amorphous Al58Hf42 oxynitride with 34% N
functional: ML-r2SCAN+rVV10
remark: a learned potential made the glass
formation energy E_f: -2.73 eV per atom

a-Ta65Ge35 (at.%)
functional: ML-r²SCAN
remark: a learned potential made the glass
formation energy E_f: -0.10 eV per atom

non-crystalline ZrO2–BaO–Y2O3–SiO2 (34.1 mol% ZrO2, 30.7 mol% BaO, 13.6 mol% Y2O3, 21.6 mol% SiO2)
functional: ML-r2SCAN+rVV10
remark: a learned potential made the glass
formation energy E_f: -3.51 eV per atom

a-Co60Fe16Zr7B17 (at.%)
functional: ML-r²SCAN
remark: a learned potential made the glass
formation energy E_f: -0.03 eV per atom

non-crystalline C23N13Te23H41 (at.%, 2.296 g/cc)
functional: ML-r2SCAN+rVV10
remark: a learned potential made the glass
formation energy E_f: 0.00 eV per atom

amorphous Ca50La33Zr17
functional: ML-r²SCAN
remark: a learned potential made the glass
formation energy E_f: 0.16 eV per atom

non-crystalline La23Hf5C72 (at.%)
functional: ML-r²SCAN
remark: a learned potential made the glass
formation energy E_f: -0.36 eV per atom

amorphous As27Se46Te27
functional: ML-r2SCAN+rVV10
remark: a learned potential made the glass
formation energy E_f: 0.03 eV per atom

non-crystalline SiO2–B2O3–La2O3 (67.5 mol% SiO2, 19.9 mol% B2O3, 12.6 mol% La2O3)
functional: ML-r2SCAN+rVV10
remark: a learned potential made the glass
formation energy E_f: -3.01 eV per atom

amorphous Hf31Si29Zr23Ti17 oxide
functional: ML-r2SCAN+rVV10
remark: a learned potential made the glass
formation energy E_f: -3.40 eV per atom

amorphous Sb30Te30Se40
functional: ML-r2SCAN+rVV10
remark: a learned potential made the glass
formation energy E_f: -0.07 eV per atom

amorphous Co56Fe17Si20Nb7
functional: ML-r²SCAN
remark: a learned potential made the glass
formation energy E_f: -0.11 eV per atom

a-Fe43Co21B36 (at.%)
functional: ML-r²SCAN
remark: a learned potential made the glass
formation energy E_f: -0.04 eV per atom

non-crystalline SiO2–In2O3–CaO (69.7 mol% SiO2, 14.3 mol% In2O3, 16 mol% CaO)
functional: ML-r2SCAN+rVV10
remark: a learned potential made the glass
formation energy E_f: -2.73 eV per atom

non-crystalline Ga7Ge24Te25Se44 (at.%)
functional: ML-r2SCAN+rVV10
remark: a learned potential made the glass
formation energy E_f: -0.17 eV per atom

amorphous Si74Al21B5 oxynitride with 50% N
functional: ML-r2SCAN+rVV10
remark: a learned potential made the glass
formation energy E_f: -1.95 eV per atom

amorphous Ge9Te51Se40
functional: ML-r2SCAN+rVV10
remark: a learned potential made the glass
formation energy E_f: 0.03 eV per atom

non-crystalline Si16Te53S31 (at.%)
functional: ML-r2SCAN+rVV10
remark: a learned potential made the glass
formation energy E_f: -0.19 eV per atom

amorphous Si52Al48 oxynitride with 15% N
functional: ML-r2SCAN+rVV10
remark: a learned potential made the glass
formation energy E_f: -2.73 eV per atom

non-crystalline SiO2–P2O5–TeO2 (74.6 mol% SiO2, 13 mol% P2O5, 12.4 mol% TeO2)
functional: ML-r2SCAN+rVV10
remark: a learned potential made the glass
formation energy E_f: -2.57 eV per atom

a-Mo68Zn26Co6 (at.%)
functional: ML-r²SCAN
remark: a learned potential made the glass
formation energy E_f: 0.27 eV per atom

amorphous Co39Ti37Si24 oxide
functional: ML-r2SCAN+rVV10
remark: a learned potential made the glass
formation energy E_f: -2.72 eV per atom

non-crystalline Si0.5Mg0.5O0.72N0.52
functional: ML-r2SCAN+rVV10
remark: a learned potential made the glass
formation energy E_f: -2.18 eV per atom

non-crystalline Zr0.66Hf0.13Si0.11Al0.1O1.65N0.2
functional: ML-r2SCAN+rVV10
remark: a learned potential made the glass
formation energy E_f: -3.31 eV per atom

amorphous Ge19Se15Te31S35
functional: ML-r2SCAN+rVV10
remark: a learned potential made the glass
formation energy E_f: -0.10 eV per atom

non-crystalline Ge31B15Te28Se26 (at.%)
functional: ML-r2SCAN+rVV10
remark: a learned potential made the glass
formation energy E_f: -0.07 eV per atom

a-Co65Ta18Zr17 (at.%)
functional: ML-r²SCAN
remark: a learned potential made the glass
formation energy E_f: -0.02 eV per atom

non-crystalline Ag12Si37Te37Se14 (at.%)
functional: ML-r2SCAN+rVV10
remark: a learned potential made the glass
formation energy E_f: 0.02 eV per atom

a-Fe82Ti10Ta8 (at.%)
functional: ML-r²SCAN
remark: a learned potential made the glass
formation energy E_f: 0.09 eV per atom

amorphous Ta44Ti30Pt17La9 oxide
functional: ML-r2SCAN+rVV10
remark: a learned potential made the glass
formation energy E_f: -2.95 eV per atom

amorphous La64B25Ga6Ge5 oxide
functional: ML-r2SCAN+rVV10
remark: a learned potential made the glass
formation energy E_f: -3.33 eV per atom

non-crystalline Al2O3–La2O3–SrO (48.2 mol% Al2O3, 30.4 mol% La2O3, 21.4 mol% SrO)
functional: ML-r2SCAN+rVV10
remark: a learned potential made the glass
formation energy E_f: -3.43 eV per atom